Surrogate-model predictions

| Formula | Method | Remark | Work of separation W_sep [J/m2] |
|---|---|---|---|
| Cmcm SrSn(111) on top of P6/mmm magnesium diboride (0001) | ML-r2SCAN+rVV10 | - | 2.31 |
| R-3m LiRhO2(0001) on top of Pnma lanthanum yttrium oxide (110) | ML-r2SCAN+rVV10 | - | 1.41 |
| Cmce Ga(111) on Cmcm NiB(010) | ML-r2SCAN+rVV10 | - | 2.22 |
| P6_3/mmc yttrium fluorosulfide (0001) on top of Fm-3m mercuric fluoride (111) | ML-r2SCAN+rVV10 | - | 1.1 |
| Cmcm SrSn(010) on Pca21 HfO2(110) | ML-r2SCAN+rVV10 | this method failed a lab check: work of separation | 1.55 |
| Fm-3m nickel oxide (100) on top of I4_1/amd BaCu2O2(001) | ML-r2SCAN+rVV10 | - | 1.1 |
| CuZn(110)–cadmium fluoride (111) (fluorite structure) interface | ML-r2SCAN+rVV10 | this method failed a lab check: a work of adhesion's change between two substrates | 0.69 |
| Fm-3m copper(111) on top of C2/m tantalum diarsenide (10-1) | ML-r2SCAN+rVV10 | - | 1.98 |
| Pm-3m TbHg(111) on top of Fm-3m potassium chloride (110) | ML-r2SCAN+rVV10 | this method failed a lab check: work of separation | 0.55 |
| Fm-3m palladium(111) on top of R-3m potassium bismuth sulfide (11-20) | ML-r2SCAN+rVV10 | this method failed a lab check: work of separation | 1.48 |
| P-3m1 CaI2(0001) on Pnma K2SO4(001) | ML-r2SCAN+rVV10 | - | 0.15 |
| P6_3/mmc Nb2AlC(0001) on top of R-3 chromium(III) chloride (0001) | ML-r2SCAN+rVV10 | this method failed a lab check: work of separation | 0.97 |
| P6_3/mmc Al5C3N(0001) on top of Fm-3m lithium fluoride (100) | ML-r2SCAN+rVV10 | - | 0.59 |
| Pm-3m Ti3AlC(100) on top of P6/mmm yttrium disilicide (11-20) | ML-r2SCAN+rVV10 | - | 2.8 |
| P4/mmm NbIr(101) on P-6m2 NbN(10-10) | ML-r2SCAN+rVV10 | - | 3.44 |
| Fm-3m triiron silicide (111) on top of P6_3/mmc titanium silicon carbide (0001) | ML-r2SCAN+rVV10 | - | 4.93 |
| Pm-3m TbZn(110) on top of Imma barium metaplumbate (001) | ML-r2SCAN+rVV10 | this method failed a lab check: work of separation | 3.8 |
| P6_222 niobium disilicide (10-10) on top of P6_3/mmc Ru2B3(10-12) | ML-r2SCAN+rVV10 | - | 4.09 |
| Fm-3m neodymium monosulfide (100) on top of Fm-3m Co2MnGa(110) | ML-r2SCAN+rVV10 | - | 1.88 |
| P4_2/mnm tantalum dioxide (100) on top of I-42d zinc tin antimonide (110) | ML-r2SCAN+rVV10 | this method failed a lab check: work of separation | 0.57 |
| P-31m Ta2N(11-2-1) on Fd-3m ZrMo2(111) | ML-r2SCAN+rVV10 | - | 4.97 |
| I4/mmm NbPd3(101) on Cmcm FeAl6(111) | ML-r2SCAN+rVV10 | - | 3.86 |
| P6_3/mmc ruthenium(0001) on top of P6_3/mmc strontium(10-11) | ML-r2SCAN+rVV10 | - | 2.34 |
| Fm-3m palladium(111) on top of Pm-3m Ca3SnO(100) | ML-r2SCAN+rVV10 | this method failed a lab check: work of separation | 1.79 |
| Pm-3m LaMg(100) on top of P-3m1 CaZn2P2(0001) | ML-r2SCAN+rVV10 | this method failed a lab check: work of separation | 1.9 |
| F-43m zinc sulfide (110) on top of I-42d copper gallium sulfide (103) | ML-r2SCAN+rVV10 | - | 0.45 |
| I-42m Ag2ZnSnS4(001) on P4/nmm WO3(001) | ML-r2SCAN+rVV10 | - | 0.4 |
| I4/mmm Hf3Te2(001) on I4/mmm TiAl3(001) | ML-r2SCAN+rVV10 | - | 1.62 |
| P4_2/mnm CoGa3(001) on top of Pm-3m NbIr3(100) | ML-r2SCAN+rVV10 | - | 4.79 |
| Pnma La2TiO5(100) on top of F-43m cadmium telluride (110) | ML-r2SCAN+rVV10 | - | 0.61 |
| P-6m2 tungsten mononitride (10-10) on top of P6/mmm ThNi2(0001) | ML-r2SCAN+rVV10 | - | 3.11 |
| P63/mmc ScTe(10-10) on R-3m GaGeTe(0001) | ML-r2SCAN+rVV10 | this method failed a lab check: work of separation | 0.19 |